Learned estimates of DFT results for real and hypothetical materials.

orthorhombic CsSeF₅ (space group No. 62) by ML-r²SCAN => electronic permittivity by r2SCAN 2.16
trigonal lanthanum orthotellurate (space group No. 150) by ML-HSE => electronic permittivity 3.63
rhombohedral KSr₇Fe₂Ti₃Nb₃O₂₄ (space group No. 160) by ML-PBEsol+U => electronic permittivity 6.20
tetragonal Cd₂GeSe₄ (space group No. 121) by ML-r²SCAN => electronic permittivity by r2SCAN 6.35